cubic CdS (100)/InSb (100) junction
functional: ML-r2SCAN+rVV10 with HSE06 band edges
valence band step from the substrate to the film: -1.6 eV